Within ML-r²SCAN, GeIrSe [P2_1/c] is found to have a m_e* of 0.84 m_e. Within ML-r²SCAN, AgSbOSe [P4/nmm] is found to have a m_e* of 0.231 m_e. Within ML-r²SCAN, Ir2O3 [Pbca] is found to have a m_e* of 1.69 m_e. Li2Y3AgSe6 [P-1] was studied in ML-r²SCAN, where its m_e* equals 0.66 m_e. Li2PbSiO4 [I-42m] was studied in ML-r²SCAN, where its m_e* equals 0.64 m_e. Ca4ZnO5 [I4] was studied in ML-r²SCAN+U, where its m_e* equals 0.42 m_e. PtBr2Cl2 [Cmmm] was studied in ML-r²SCAN+rVV10, where its m_e* equals 0.62 m_e. Within ML-r²SCAN, Ra2YO3At [P4/nmm] is found to have a m_e* of 0.35 m_e. Within ML-r²SCAN+rVV10, without spin-orbit coupling, over all directions, V2(GeO3)2(GeO4) [Cmc2_1] is found to have a m_e* of 4.8 m_e. H2RuBr6 [P-1] was studied in ML-r²SCAN+rVV10, where its m_e* equals 4.0 m_e. Rb2CdGeBr6 [R-3] was studied in ML-r²SCAN+rVV10, where its m_e* equals 0.32 m_e. Within ML-r²SCAN+rVV10, KSrP [P4/nmm] is found to have a m_e* of 0.30 m_e. Sn4TeH6N2O [Pc] was studied in ML-r²SCAN+rVV10, where its m_e* equals 0.39 m_e. Within ML-r²SCAN+rVV10, nitrosonium tetrafluoroborate [Pnma] is found to have a m_e* of 16.2 m_e. Cs2RbI3 [P-3m1] was studied in ML-r²SCAN+rVV10, where its m_e* equals 0.37 m_e. KBeInF6 [P2_1/m] was studied in ML-r²SCAN, where its m_e* equals 0.73 m_e. Cs2HgSn3O8 [P2_12_12_1] was studied in ML-r²SCAN+rVV10, where its m_e* equals 0.40 m_e. Within ML-r²SCAN+U, Bi3CuO6 [P2_1] is found to have a m_e* of 2.9 m_e. Within ML-r²SCAN+U, Mg4O3F9 [C2] is found to have a m_e* of 21.0 m_e. Within ML-r²SCAN+U, Mn2AlGa3Ir2O16 [P3] is found to have a m_e* of 4.8 m_e. Within ML-r²SCAN, without spin-orbit coupling, over all directions, Be2AlZn2GaAg2Se8 [I-4] is found to have a m_e* of 0.183 m_e. Within ML-r²SCAN+rVV10, Cu2CrSe4 [P-42m] is found to have a m_e* of 1.98 m_e. Within ML-r²SCAN+rVV10, BaPb2O3 [Immm] is found to have a m_e* of 0.46 m_e. Rb5TaO6 [C2/m] was studied in ML-r²SCAN, where its m_e* equals 2.26 m_e. BaUNbO6 [P-31c] was studied in ML-r²SCAN+U, where its m_e* equals 9.5 m_e. NiH32C12N4O7 [P-1] was studied in ML-r²SCAN+rVV10, where its m_e* equals 19.9 m_e. sodium yttrium sulfide [R-3m] was studied in ML-r²SCAN+rVV10, without spin-orbit coupling, over all directions, where its m_e* equals 0.55 m_e. Within ML-r²SCAN, Sr2ZnSbP [Cmc21] is found to have a m_e* of 0.49 m_e. Nd2MoTe4O14 [P-1] was studied in ML-r²SCAN, where its m_e* equals 3.4 m_e. Sc2Tl2Ge2Se5S4 [Immm] was studied in ML-r²SCAN+rVV10, where its m_e* equals 0.64 m_e. As2O2(OH)3 [Cm] was studied in ML-r²SCAN+U+rVV10, where its m_e* equals 1.65 m_e. Within ML-r²SCAN+U, Cs2Ni5Al2O6(AsO4)2 [P-1] is found to have a m_e* of 0.53 m_e.